Machine-learning estimates, not calculations

baddeleyite-type hafnia, complex formed by an As dopant on an O site and a Na dopant on a Hf site by surrogate HSE (remark: shallow levels aren't counted) → transition level ε(-3/-4) measured down from the CBM 2.11 eV